SrB4O7 (space group Pmn21), Cu on Sr's site, in the growth that favours it most by ML-r²SCAN with HSE06 band edges (remark: further charges may be stable) => ΔH$_f$ (E$_F$ = E$_{VBM}$ + E$_g$/2) 1.07 eV
Sc2CuInS5 (space group Cmc21), In on Sc's site, in the growth that favours it most by ML-r²SCAN+rVV10 with HSE06 band edges (remark: further charges may be stable) => ΔH$_f$ (E$_F$ = E$_{VBM}$ + E$_g$/2) 0.29 eV
Zn$_2$TeSe (space group #122), selenium-site fluorine (F$_{\mathrm{Se}}$), under the most favorable growth conditions for the defect by ML-r²SCAN+rVV10 with HSE06 band edges (remark: further charges may be stable) => ΔH$_f$ (E$_F$ = E$_{VBM}$ + E$_g$/2) 1.47 eV
MgZn2TeSe2 (space group I-4m2), Li on Zn's site by an ML model of the study of a defect (r²SCAN, against HSE06's band edges) (remark: further charges may be stable) => ΔE$_f$ of the defect at midgap under optimal growth conditions for its formation 0.14 eV
Zn$_{17}$Al$_2$Se$_{15}$S$_4$ (space group #4), aluminum on the zinc site (Al$_{\mathrm{Zn}}$), under the most favorable growth conditions for the defect by ML-r²SCAN with HSE06 band edges (remark: further charges may be stable) => ΔH$_f$ (E$_F$ = E$_{VBM}$ + E$_g$/2) 0.18 eV
Ga$_2$HgSe$_3$ (space group #12), mercury on the selenium site (Hg$_{\mathrm{Se}}$), under the most favorable growth conditions for the defect by ML-r²SCAN+rVV10 with HSE06 band edges (remark: further charges may be stable) => ΔH$_f$ (E$_F$ = E$_{VBM}$ + E$_g$/2) 1.55 eV
MnZn$_3$Se$_4$ (space group #215), missing manganese atom (v$_{\mathrm{Mn}}$), under the most favorable growth conditions for the defect by ML-r²SCAN+rVV10 with HSE06 band edges (remark: further charges may be stable) => ΔH$_f$ (E$_F$ = E$_{VBM}$ + E$_g$/2) 0.89 eV
Mg2Si2As3P (space group C2), B on As's site by an ML model of the study of a defect (r²SCAN, against HSE06's band edges) (remark: further charges may be stable) => ΔE$_f$ of the defect at midgap under optimal growth conditions for its formation 2.95 eV
lanthanum calcium oxyborate (space group #8), calcium-site copper (Cu$_{\mathrm{Ca}}$), under the most favorable growth conditions for the defect by ML-r²SCAN with HSE06 band edges (remark: further charges may be stable) => ΔH$_f$ (E$_F$ = E$_{VBM}$ + E$_g$/2) 0.78 eV
MgCd$_7$Si$_7$SnGe$_8$Se$_8$ (space group #4), missing germanium atom (v$_{\mathrm{Ge}}$), under the most favorable growth conditions for the defect by ML-r²SCAN with HSE06 band edges (remark: further charges may be stable) => ΔH$_f$ (E$_F$ = E$_{VBM}$ + E$_g$/2) 2.13 eV
Ra$_3$Ge$_4$P$_6$ (space group #11), germanium self-interstitial (Ge$_{\mathrm{i}}$), under the most favorable growth conditions for the defect by ML-r²SCAN+rVV10 with HSE06 band edges (remark: further charges may be stable) => ΔH$_f$ (E$_F$ = E$_{VBM}$ + E$_g$/2) 1.79 eV
Hf5Ge2Si3O20 (space group I-4), interstitial Ni by an ML model of the study of a defect (r²SCAN, against HSE06's band edges) (remark: further charges may be stable) => ΔE$_f$ of the defect at midgap under optimal growth conditions for its formation 3.58 eV